Machine-learning estimates, not calculations

Crystal; Space group; System; Method; Remark; Result
InP (indium phosphide); -; defect pair of a phosphorus-on-indium antisite defect and a germanium substitutional on indium; estimated HSE06; shallow levels aren't counted; charge-state transition level (2+/+) referenced to the VBM 0.7 eV
orthorhombic HfO₂ (hafnium oxide); Pca2₁; defect pair of a zirconium substitutional on hafnium and a calcium substitutional on hafnium; estimated HSE06; shallow levels aren't counted; charge-state transition level (+/0) referenced to the VBM 0.49 eV
orthorhombic Si₂N₂O (disilicon dinitride oxide); Cmc2₁; defect pair of a chlorine interstitial and a zinc substitutional on silicon; estimated HSE06; shallow levels aren't counted; charge-state transition level (−/3−) referenced to the VBM 4.1 eV
ZnO (zinc oxide); -; defect pair of a silicon substitutional on oxygen and a germanium substitutional on zinc; ML-predicted HSE06; shallow levels aren't counted; charge-state transition level (2+/+) referenced to the VBM 2.17 eV
sapphire (alumina); -; defect pair of a titanium substitutional on aluminum and a lithium substitutional on aluminum; ML-HSE06; shallow levels aren't counted; charge-state transition level (+/0) referenced to the VBM 0.82 eV
tungstenite (tungsten disulfide); P6₃/mmc; defect pair of a niobium substitutional on tungsten and a magnesium substitutional on tungsten; ML-estimated HSE06; shallow levels aren't counted; charge-state transition level (−/2−) referenced to the VBM 0.86 eV
bixbyite yttrium oxide; -; defect pair of a sodium interstitial and a zirconium substitutional on yttrium; surrogate HSE06; shallow levels aren't counted; charge-state transition level (2+/+) referenced to the VBM 4.82 eV
GaSb (gallium antimonide); -; defect pair of a cobalt interstitial and a gallium vacancy; ML-estimated HSE06; shallow levels aren't counted; charge-state transition level (−/2−) referenced to the VBM 0.19 eV
β-gallium oxide; C2/m; defect pair of a beryllium interstitial and a selenium substitutional on oxygen; ML-HSE06; shallow levels aren't counted; charge-state transition level (2+/0) referenced to the VBM 3.99 eV
monoclinic ordered Hf₀.₅Zr₀.₅O₂; Pc; defect pair of a silicon substitutional on oxygen and a lanthanum substitutional on zirconium, ordered alloy structure; ML-HSE06; shallow levels aren't counted; charge-state transition level (5+/3+) referenced to the VBM 2.54 eV
alpha-beryllium oxide; -; defect pair of a zirconium substitutional on beryllium and a sodium substitutional on beryllium; ML-estimated HSE06; shallow levels aren't counted; charge-state transition level (+/0) referenced to the VBM 6.5 eV
hafnon (hafnium silicate); -; defect pair of an iron substitutional on silicon and an iron substitutional on silicon; surrogate HSE06; shallow levels aren't counted; charge-state transition level (2+/+) referenced to the VBM 0.71 eV
zinc-blende Si₀.₅Ge₀.₅; F4̄3m; defect pair of a selenium substitutional on silicon and a gallium substitutional on silicon, ordered alloy structure; ML-estimated HSE06; shallow levels aren't counted; charge-state transition level (+/0) referenced to the VBM 0.74 eV
4H-silicon carbide; P6₃mc; defect pair of a nickel interstitial and a titanium substitutional on silicon; ML-estimated HSE06; shallow levels aren't counted; charge-state transition level (+/0) referenced to the VBM 1.02 eV
beta-silicon nitride; P6₃/m; defect pair of a vanadium interstitial and a silicon-on-nitrogen antisite defect; estimated HSE06; shallow levels aren't counted; charge-state transition level (+/0) referenced to the VBM 3.05 eV
quartz (silica); P3₂21; defect pair of a niobium substitutional on silicon and an aluminum substitutional on silicon; ML-predicted HSE06; shallow levels aren't counted; charge-state transition level (0/−) referenced to the VBM 5.65 eV
CaF2; Fm-3m; Cl on F's site next to Sr on Ca's site; estimated HSE06; shallow levels aren't counted; charge-state transition level (2+/+) referenced to the VBM 1.2 eV
2H-molybdenum disulfide; P6₃/mmc; defect pair of a molybdenum interstitial and a chlorine substitutional on sulfur; ML-predicted HSE06; shallow levels aren't counted; charge-state transition level (2+/+) referenced to the VBM 0.38 eV
ceria (CeO₂); Fm3̄m; defect pair of a copper interstitial and a calcium substitutional on cerium; ML-HSE06; shallow levels aren't counted; charge-state transition level (2+/+) referenced to the VBM 0.54 eV
c-boron nitride; -; defect pair of a hydrogen interstitial and a cadmium substitutional on boron; estimated HSE06; shallow levels aren't counted; charge-state transition level (+/0) referenced to the VBM 0.24 eV
monoclinic zirconia; -; defect pair of a niobium substitutional on zirconium and an arsenic substitutional on oxygen; surrogate HSE06; shallow levels aren't counted; charge-state transition level (2+/0) referenced to the VBM 2.19 eV
AlN (aluminum nitride); -; defect pair of an aluminum vacancy and a silicon substitutional on nitrogen; ML-estimated HSE06; shallow levels aren't counted; charge-state transition level (3−/4−) referenced to the VBM 4.84 eV
GaN (gallium nitride); -; defect pair of a sodium substitutional on gallium and a lithium substitutional on gallium; estimated HSE06; shallow levels aren't counted; charge-state transition level (2−/3−) referenced to the VBM 1.69 eV
GaAs (gallium arsenide); -; defect pair of an arsenic vacancy and a cadmium substitutional on gallium; estimated HSE06; shallow levels aren't counted; charge-state transition level (0/2−) referenced to the VBM 1.1 eV
Ge (germanium); -; defect pair of an oxygen interstitial and a carbon interstitial; ML-estimated HSE06; shallow levels aren't counted; charge-state transition level (+/0) referenced to the VBM 0.1 eV
zircon (ZrSiO₄); -; defect pair of a fluorine interstitial and a hafnium substitutional on zirconium; ML-predicted HSE06; shallow levels aren't counted; charge-state transition level (−/2−) referenced to the VBM 6.34 eV
diamond cubic Si; Fd-3m; Au on Si's site next to Zn on Si's site; ML-HSE06; shallow levels aren't counted; charge-state transition level (+/0) referenced to the VBM 0.14 eV
monoclinic InGaZnO₄ (IGZO); P2/m; defect pair of a niobium substitutional on zinc and a lithium substitutional on gallium, ordered alloy structure; surrogate HSE06; shallow levels aren't counted; charge-state transition level (+/0) referenced to the VBM 2.83 eV
C; Fd-3m; P on C's site next to interstitial O; ML-predicted HSE06; shallow levels aren't counted; charge-state transition level (+/−) referenced to the VBM 2.57 eV